Q: What does ML-HSE give for the (113̄) C₁₂H₁₈N₂S₄ surface (P2₁/c, monoclinic) (from the bulk band edges)?
A: The ionisation energy is 5.85 eV.

Task: estimate the ML-r²SCAN with HSE06's shift result for non-crystalline Sn₁₅Hf₆Ge₂₈Te₅₁ (at.%) (remark: a learned potential made the glass; this method failed a lab check).
Answer: estimated optical band gap (Tauc) 0.49 eV

Q: What does ML-r²SCAN+rVV10 give for non-crystalline SiO₂–HfO₂–ZrO₂ (57 mol% SiO₂, 31 mol% HfO₂, 12 mol% ZrO₂) (remark: a learned potential made the glass)?
A: The Young's modulus is 83 GPa.

Q: What does ML-r²SCAN give for amorphous Ge79Ta21 oxide (remark: a learned potential made the glass)?
A: The formation energy per atom (ΔEf) is -2.31 eV per atom.

Task: estimate the ML-r²SCAN result for a neutral S vacancy in TiSnS4 (P2/m) (S-rich).
Answer: ΔEf 0.85 eV

Task: estimate the ML-r²SCAN with HSE06 band edges result for BeCu on F-terminated diamond(001) (remark: this method failed a lab check).
Answer: barrier height ΦBn 1.25 eV

Q: What does ML-r²SCAN+rVV10 give for the PtSn (101̄1)/Zr₆Si₅ (001) [P2₁/m] interface (remark: this method failed a lab check)?
A: The ideal work of separation is 3.39 J/m².

Q: What does ML-r²SCAN+rVV10 with HSE06 band edges give for Cd(0001) on Sr2TiO4(001) (K2NiF4 structure)?
A: The barrier height ΦBn is 0.87 eV.

Task: estimate the ML-r²SCAN result for non-crystalline (HfO₂)₀.₅₄(TiO₂)₀.₄(SrO)₀.₀₆ (remark: a learned potential made the glass).
Answer: zero-frequency dielectric constant 21.7

Q: What does ML-HSE give for AgVO3 (Cm)?
A: The high-frequency dielectric constant is 5.17.

Q: What does ML-r²SCAN with HSE06 band edges give for the VZn₃/3C-SiC (110) interface (remark: this method failed a lab check)?
A: The barrier height ΦBn is 0.54 eV.

Q: What does ML-r²SCAN give for Cu₂InNbO₆ (Fm3̄m, cubic)?
A: The K0 is 206 GPa.

Q: What does ML-r²SCAN give for Ca₃Ga₂Ge₄ (Aem2, orthorhombic)?
A: The K0 is 54 GPa.

Q: What does ML-r²SCAN+U, with HSE06's ε∞ give for Hg2NiSiO5 (C2/m)?
A: The static relative permittivity is 9.3.

Task: estimate the ML-r²SCAN+D3 result for amorphous Ge31Sb4Se43Te22 (remark: a learned potential made the glass).
Answer: estimated band gap excluding tail states 1.29 eV

Q: What does ML-G0W0 with spin-orbit coupling give for Ca2ScGa2Si3O12F (P21/m)?
A: The estimated band-gap energy is 7.58 eV.

Q: What does ML-HSE give for the (001) AcF₈Na₂Y surface (P1, triclinic) (from the bulk band edges)?
A: The ionisation energy is 8.88 eV.

Task: estimate the ML-r²SCAN+rVV10 result for the (110) O₅Rb₄Te surface (I4, tetragonal).
Answer: ionisation energy 2.90 eV

Task: estimate the ML-r²SCAN result for Pt3Co on amorphous HfO2 (remark: a learned potential made the glass).
Answer: unrelaxed work of adhesion 1.67 J/m²

Q: What does ML-r²SCAN+rVV10 give for the InGaAs₂ (112) [zincblende (110)]/CaPtO₃ (110) interface (remark: this method failed a lab check)?
A: The ideal work of separation is 2.03 J/m².

Q: What does ML-HSE give for the (112̄0) GaO₆RhSr₃ surface (R3̄c, rhombohedral) (from the bulk band edges)?
A: The ionisation energy is 3.50 eV.

Task: estimate the ML-r²SCAN result for a pair of F_N and N_F antisite defects in strontium nitride fluoride (Sr₂NF) (Pbca, orthorhombic) (charge: 0).
Answer: swap energy ΔE_swap for two nearby atoms 1.04 eV

Q: What does ML-r²SCAN+rVV10 with HSE06 band edges give for MgCl₂ (0001) contacted by TiH₂ (101) (remark: this method failed a lab check)?
A: The barrier height ΦBn is 1.75 eV.

Task: estimate the ML model of the study of adsorption in HSE06+D4 (starting from r²SCAN's structures) result for the (114) surface of MgIn6Ga2Pd3 (P4/mmm).
Answer: F* adsorption energy ΔE_ads (hybrid DFT, HSE06+D4) -1.33 eV